Neural-network predictions

amorphous N46Zn31Ga12W11 oxide was studied in ML-r2SCAN+rVV10 (remark: a learned potential made the glass), where its ΔE_form equals -1.64 eV/atom.

Within ML-r2SCAN, Co₆₀Si₁₆B₁₀Cu₁₄ glass (remark: a learned potential made the glass) is found to have a ΔE_form of -0.02 eV/atom.